Dy2Zn7Sn (space group P-4m2) by ML-r²SCAN → free-carrier plasma frequency 5.1 eV